Estimates, from a fitted model

# ML-estimated E_g [eV]
Zn0.01Cd0.99Te, 1.5
Rb19Hg7H19S19C4N4, 2.6
LiEuF3, 3.7
Ba6Ca4Cd3I2N8, 1.7
K2Bi4O7, 2.7
YbGeSe3, 1.3
In0.59Al0.41As, 1.3
Rb2NbH2O5, 4.7
CoSO3, 4.0
Rb3Li4In7O14, 3.7
ZnGeAl0.3In0.7N3 (P63mc), 2.6
Al1.5Ag2Fe0.5Bi2S3Cl8, 1.8
K2Na3V3As6S19, 1.5
Te2Ga2S, 1.5
BTe2Ag, 2.1
ZnGa2Te3S, 2.0
PbBi0.24Si1.76S4 (R-3m), 1.9
Dy4GaCrS9, 1.6
K2Eu3TiI6Cl6, 2.1
Br0.06Cl2.94Gd, 5.5
SbSe0.6Te0.4Rh, 0.54
Ca7B3O9F5, 6.5
La2CoIrS6, 0.65
Ag2Ga2SeS3, 2.4